Values estimated by a neural network for known or invented materials.

[ML-r2SCAN+U and HSE06] CsVF4 (P2/c): εs = 6.9
[ML-HSE] CuInSe₂ (No. 122), selenium-on-indium antisite defect (Se(In)) (remark: further charges may be stable): (-1/0) charge transition level above the VBM = 0.62 eV
[ML-r²SCAN] amorphous ZrO₂ with a crystalline Pt₃Pb overlayer, with 2 O/nm² at the interface (remark: a learned potential made the glass; this method failed a lab check): Φm,eff = 5.27 eV
[ML-r2SCAN+rVV10] Ca₂Cd(NO₃)₆·12H₂O (No. 148): predicted energy gap = 3.93 eV
[ML-r2SCAN with hybrid band edges] amorphous Lu₀.₉Si₀.₁O₁.₅₅ gate dielectric on GaN (remark: a learned potential made the glass; this method failed a lab check): CBO (Lu₀.₉Si₀.₁O₁.₅₅ relative to GaN) = 1.65 eV
[ML-r2SCAN+rVV10] BiHgN(100) (No. 12): surface energy = 0.22 J/m²
[ML-r2SCAN+rVV10] ZrTe₂/single-layer PdSe₂ junction: unrelaxed work of separation W_sep = 0.26 J/m²
[ML-r²SCAN] Cd₆Ru₂ON₆ (No. 148) (remark: without LO-TO splitting): ω_max(Γ) = 738 1/cm